manganese monoarsenide (space group Pnma, no. 62), (100) face by ML-DFT-r2SCAN -> E$_{ads}$(F) from r2SCAN -1.0 eV